These calculated values have been blurred a little, so none is exact

- ZrSiO4 [I41/amd], F on O's site next to interstitial H: approximate HSE06 fixed-charge binding energy (q = 0) 1.17 eV
- β-Ga2O3, complex of substitutional Hf on the Ga site and Ca occupying one Ga site at nearest-neighbour separation: approximate HSE06 energy lowering upon pairing, Ca_Ga(-1) + Hf_Ga(+1) → Ca_Ga–Hf_Ga(0) 0.64 eV
- monoclinic HfO2, N substituting for O next to a Li_i interstitial: approximate HSE06 binding energy (positive if they attract) (N_O(+2) + Li_i(+1) → N_O–Li_i(+3)) -0.4 eV
- 4H-SiC, substitutional aluminum on the silicon sublattice next to carbon replacing a silicon atom: approximate HSE06 E_B (neutral) 0.52 eV